At the ML-r2SCAN+U level, Sr2LaFeO6 (No. 155) shows a density of states effective mass for electrons of 4.8 m₀.

At the ML-r2SCAN+rVV10 level, C10H4Br2O4S4 (No. 160) shows a density of states effective mass for electrons of 5.3 m₀.